Source of all values: a machine-learned model estimating the named method's output, not calculations or measurements. Some random noise has been added.

Turning to the Ru_i defect at the buried interface of a-Si0.7Ge0.3O2-covered Si (100) (remark: an idealized interface; a learned potential made the glass), the ML-predicted r2SCAN meta-GGA minimum segregation energy (interface minus semiconductor interior, at the most favourable site) amounts to -0.7 eV.
In the ML-predicted r2SCAN meta-GGA description of substitutional beryllium on the Si site at the junction of TaPt2 (relaxed from COD 1523693) and Si (100) (remark: an idealized interface), the segregation energy is -2.0 eV.
Note on platinum at an interstitial site held at a dopant-vacancy complex of composition Sb4V in germanium (remark: all defects neutral): incremental interstitial binding energy with ML-predicted HSE06 hybrid DFT is 1.7 eV.
With the ML-predicted HSE06 hybrid DFT functional, the stepwise interstitial binding energy for the complex formed when chromium at an interstitial site joins a vacant site bordered by two Al in substitutional positions in α-Ge (remark: all defects neutral) works out to 2.5 eV.
Question: For substitutional Hf on the Sn site adjacent to substitutional Pt on the Sn site in rutile SnO2, what is the binding energy E_b (energy released on pairing) for neutral pair from neutral constituents in ML-predicted HSE06 hybrid DFT? Answer: 0.4 eV.
[ML-predicted HSE06 hybrid DFT] The binding energy of the complex (neutral pair from neutral constituents, isolated defects minus complex) for a copper interstitial defect neighboring substitutional palladium on the silicon site (Cu_i–Pd_Si) in zinc blende SiGe (F-43m, long-range-ordered alloy) is 1.83 eV.
The ML-predicted HSE06 hybrid DFT data give the binding energy (positive if they attract) (between neutral defects) for a complex of a Mo self-interstitial and vanadium at the Mo position in molybdenite (molybdenum disulfide) (P6_3/mmc, hexagonal) as 0.9 eV.
The ML-predicted HSE06 hybrid DFT value of the total vacancy-dopant binding energy for a single Ga3V defect in diamond-cubic Ge (Fd-3m) (remark: all defects neutral) is 1.7 eV.
The ML-predicted HSE06 hybrid DFT data give the binding energy (isolated defects minus complex) for neutral pair from neutral constituents for P replacing Ge paired with Pt replacing Ge (P_Ge–Pt_Ge) in quartz-type GeO2 as about 4.4 eV.
The short answer is that the ML-predicted HSE06 hybrid DFT interstitial-to-cluster binding energy for a vacant site bordered by two B in substitutional positions in diamond cubic Si (Fd-3m) with a single sodium interstitial attached (remark: all defects neutral) is 3.13 eV.
Here the solute segregation energy (energy with the dopant at its preferred interface site less that with it in the semiconductor) for HfZn2 on Si (100) with interstitial hydrogen at the interface (remark: an idealized interface) is given by ML-predicted r2SCAN meta-GGA as -1.4 eV.
For reference, the ML-predicted r2SCAN meta-GGA interfacial work of separation (both surfaces relaxed, impurity retained by the one that binds it more strongly) for the Nb (110)/Ta2C (0001) interface after the addition of carbon at a coverage of 0.23 ML (remark: not checked against measurements) is about 5.4 J/m^2.
